Surrogate-model predictions

Crystal; Space group; Case; Functional; Remark; Result
m-HfO2; -; single Nb atom replacing Hf paired with substitutional Ti on the Hf site at nearest-neighbour distance; ML-estimated HSE06; shallow levels aren't counted; ε(0/-1) above the valence band maximum 4 eV
InGaAs2; -; interstitial W atom carrying total charge +2, ordered zinc-blende; surrogate HSE06; -; kinetic barrier to long-range diffusion 1.1 eV
zinc-blende InP; F-43m; one F atom in place of a host P atom paired with the Sn_In substitutional defect at nearest-neighbour distance; ML-HSE06; -; fixed-charge binding energy for F_P(0) + Sn_In(+1) + e⁻ → F_P–Sn_In(0) 0.82 eV
ZnS; F-43m; Pd migration by the interstitial mechanism, zinc-blende, charge 0; ML-r2SCAN; -; diffusion barrier 0.57 eV
hexagonal La2O3; P-3m1; Sn_La-Ti_La pair; estimated HSE06; -; energy released by the reaction Sn_La(-3) + Ti_La(-1) → Sn_La–Ti_La(-4) 0.19 eV
HfZrO4; Pc; B_Zr substitution paired with substitutional tantalum on the hafnium sublattice, an ordered alloy; surrogate HSE06; shallow levels aren't counted; 0/-1 level, VBM-referenced 4.88 eV
monoclinic ZrO2; -; Be on Zr's site next to Mg on Zr's site; estimated HSE06; shallow levels aren't counted; ε(+1/0) measured down from the conduction band edge 4.58 eV
wurtzite GaN; -; first-neighbour pair formed by a single Hf atom replacing Ga and an interstitial K atom; ML-HSE06; -; complex binding energy, Hf_Ga(+1) + K_i(+1) → Hf_Ga–K_i(+2) -0.35 eV